These notes report only estimates from a machine-learned model of what the named methods would give, not calculations or measurements. Some random noise has been added.

The work of separation obtained with ML-r²SCAN+rVV10 for the Ce (111)/TiSi$_2$ (111) (C54 type) stack with Cl at 0.21 monolayer coverage between the layers (remark: this method has passed no lab check, and failed one on pairs that react) is 2.6 J m⁻².
[ML-r²SCAN+rVV10] The interfacial work of separation (both surfaces relaxed, impurity retained by the one that binds it more strongly) for a film of Zn (0001) on Al-terminated 211 MAX-structured Ti$_2$AlC (0001) with a sheet density of 7.1e14 F atoms per cm² at the interface (remark: this method has passed no lab check, and failed one on pairs that react) is about 0.61 J m⁻².
Modelling In (101) in contact with cubic perovskite-structured SrMoO$_3$ (110) across an interface containing 13.5 S atoms per square nanometre (remark: not checked against measurements) with ML-DFT-r2SCAN, one finds that the work of separation is 1.0 J m⁻².
For a system consisting of the Nb (110)/orthorhombic perovskite-structured LaScO$_3$ (010) interface after the addition of C at an areal density of 12.2 nm^-2 (remark: not checked against measurements), the ML-DFT-r2SCAN interfacial work of separation (both surfaces relaxed, impurity retained by the one that binds it more strongly) is about 1.9 J m⁻².
The predicted relaxed work of separation for In (101) deposited over Mn at an areal density of 7.5 nm^-2 on Ta-terminated ε-Fe2N-structured Ta$_2$N (0001) (remark: not checked against measurements), using ML-DFT-r2SCAN, is about 3.1 J m⁻².
In the ML-r²SCAN+rVV10 description of Ir (111) on rock salt-structured SrO (110) with Mg at an areal density of 8.0 nm^-2 between them (remark: this method failed a lab check: a work of adhesion's change between two substrates), the relaxed interfacial work of separation is 1.81 J m⁻².
The value we adopt for the ML-r²SCAN+rVV10 relaxed work of separation (impurity left on the energetically preferred surface) of Au (001) bonded to rhenium diboride-structured ReB$_2$ (10$\bar{1}$0) with a sheet density of 6.2e14 N atoms per cm² in between (remark: this method has passed no lab check, and failed one on pairs that react) is 1.8 J m⁻².
In the ML-DFT-r2SCAN description of the interface between Cu (001) and B-terminated aluminium diboride-structured TiB$_2$ (0001) containing an amount of C equivalent to 1/3 ML (remark: not checked against measurements), the relaxed film-substrate work of separation is about 2.6 J m⁻².
The table lists the ML-DFT-r2SCAN relaxed film-substrate work of separation for Pd (111) deposited over Al at 0.88 monolayer coverage on delafossite-structured PdCoO$_2$ (01$\bar{1}$2) (remark: not checked against measurements) as 2.97 J m⁻².
The ML-DFT-r2SCAN functional places the work of separation (relaxed separated slabs minus the joined interface, per unit area, with the impurity on its preferred side) for an overlayer of Tl (0001) on scheelite-structured BaWO$_4$ (001) with an amount of Cl equivalent to 1.08 ML at the buried interface (remark: not checked against measurements) at 0.10 J m⁻².
Turning to Fe (110) deposited over 5.5e14 atoms/cm² of F on monoclinic tungsten trioxide-structured WO$_3$ (001) (remark: this method failed a lab check: a work of adhesion's change between two substrates), the ML-r²SCAN+rVV10 relaxed work of separation (impurity left on the energetically preferred surface) amounts to 1.4 J m⁻².
The ML-DFT-r2SCAN functional places the film-substrate work of separation (including relaxation, with the impurity remaining on the surface where it is more stable) for the interface between W (110) and δ-MoN-structured MoN (10$\bar{1}$1) containing 3.5 atoms/nm² of Ti (remark: not checked against measurements) at about 4.0 J m⁻².
Property: relaxed separation work; system: the Ag (111)/Ti-terminated 211 MAX-structured Ti$_2$SC (0001) boundary decorated with N at 1.00 monolayer coverage (remark: this method has passed no lab check, and failed one on pairs that react); ML-r²SCAN+rVV10 value: about 0.98 J m⁻².
Applied to the Ir (111)/B-type pentoxide-structured Nb$_2$O$_5$ (110) interface after the addition of a sheet density of 4.1e14 B atoms per cm² (remark: this method failed a lab check: a work of adhesion's change between two substrates), ML-r²SCAN+rVV10 gives the work of separation (relaxed, with the impurity staying on whichever surface gives the lower energy) as 1.97 J m⁻².
Applied to a layer of Au (001) on a substrate of rhombohedral MoB2-structured MoB$_2$ (10$\bar{1}$4) with F at an areal density of 11.4 nm^-2 sandwiched between them (remark: this method has passed no lab check, and failed one on pairs that react), ML-r²SCAN+rVV10 gives the relaxed adhesion energy (work per area to split the interface, minimized over which surface keeps the impurity) as about 0.5 J m⁻².
What does ML-DFT-r2SCAN give for the relaxed separation work of Sb (0001)/Nb-terminated aluminium diboride-structured NbB$_2$ (0001) with a sheet density of 3.7e14 H atoms per cm² between film and substrate (remark: not checked against measurements)? about 1.21 J m⁻².
The entry for Rh (001) in contact with anti-rutile-structured Ti$_2$N (111) across an interface containing 10.1 atoms/nm² of O (remark: not checked against measurements) records the ML-DFT-r2SCAN relaxed separation energy per unit area as 0.84 J m⁻².
